Machine-learning estimates, not calculations

Crystal & Method & Remark & Work of separation [J/m^2] \\
\hline
CoAl(110) on Cu2O(111) (cuprite structure) & ML-estimated r2SCAN+rVV10 & this method failed a lab check: a work of adhesion's change between two substrates & 2.4 \\
HfO2 (−111) (baddeleyite type)–Zn (0001) interface & ML-estimated r2SCAN+rVV10 & this method failed a lab check: a work of adhesion's change between two substrates & 0.65 \\